{"formula": "C15H18N2Y2Au", "sg": "P-1", "xc": "ML-r2SCAN+rVV10", "VB1–VB2 splitting [eV]": 0.279}
{"formula": "Ca12Ge5Hf10Sr18", "sg": "P-62m", "xc": "ML-r²SCAN", "Pugh's ratio B/G": 1.77}
{"formula": "Rb2Sc2UAs6", "sg": "C2/m", "xc": "ML-r²SCAN", "energy separation to the next conduction band of the same spin [eV]": 0.02}
{"formula": "Sn2H5CsN3O4PS", "sg": "P-1", "xc": "ML-r2SCAN+rVV10 shifted to the HSE06 gap", "refractive index n (λ → ∞)": 1.85}
{"formula": "CaMnOSe", "sg": "P63mc", "xc": "ML-r²SCAN", "effective mass of electrons in the (001) plane [m_0]": 1.25}
{"formula": "CuNiO4Sn", "sg": "Imma", "xc": "ML-r2SCAN+U", "n-type DOS effective mass [m_0]": 2.28}
{"formula": "Mg2ZnAs2", "sg": "P42mc", "case": "As on Mg's site, in the growth that favours it most", "xc": "ML-r2SCAN+rVV10 with HSE06 band edges", "remark": "further charges may be stable", "defect formation energy at the valence band maximum (q = -1) [eV]": 2.67}
{"formula": "Cu5F12Tl", "sg": "P-1", "xc": "ML-r²SCAN", "relative change in magnetic moment per unit volumetric strain, (dM/M)/(dV/V)": 0.04}
{"formula": "AuCa", "sg": "Cmcm", "xc": "ML-r²SCAN", "frequency of the highest phonon mode [1/cm]": 190}
{"formula": "GeNiY", "sg": "P4/nmm", "xc": "ML-r²SCAN", "Debye temperature [K]": 349}
{"formula": "AuC8GaYb2", "sg": "Cmcm", "xc": "ML-r²SCAN", "ratio of absorption cross-section to particle volume for a small sphere suspended in water at wavelengths of 400 to 700 nm [μm²/μm³]": 24.1}
{"formula": "Sr6Si2NH", "sg": "P21/c", "xc": "ML-r2SCAN+rVV10", "mass per unit volume [g/cm3]": 3.63}